Machine-learning estimates, not calculations

| compound | functional | remark | result |
|---|---|---|---|
| HfIr<sub>3</sub>(111)/InGaP<sub>2</sub>(100) [zincblende (110)] interface | ML-predicted r2SCAN+rVV10 | this method failed a lab check: work of separation | work per unit area to separate the interface into two free surfaces 3.06 J/m² |
| P63/mmc NiAs(10-10) on Pbam Y4C5(010) | ML-predicted r2SCAN+rVV10 | - | work per unit area to separate the interface into two free surfaces 2.55 J/m² |
| Pt<sub>3</sub>Sn(111)/TaSi<sub>2</sub>(0001) | ML-predicted r2SCAN+rVV10 | this method has passed no lab check, and failed one on pairs that react | reversible work per unit area to separate the interface into two free surfaces 3.86 J/m² |
| BiI<sub>3</sub>(01-12)/LaAsTe(001) interface | ML-predicted r2SCAN+rVV10 | - | work per unit area to separate the interface into two free surfaces 0.83 J/m² |